* Re (0001) deposited on NaF (001): ML-r2SCAN+rVV10 with HSE06 band edges n-type Schottky barrier 4.17 eV
* CsYS₂ (R3̄m), substitutional phosphorus on the sulfur site: an ML model of the study of a defect (r2SCAN+rVV10, against HSE06's band edges) (remark: further charges may be stable) defect formation energy for a midgap Fermi level, minimized over the allowed atomic chemical potentials 1.46 eV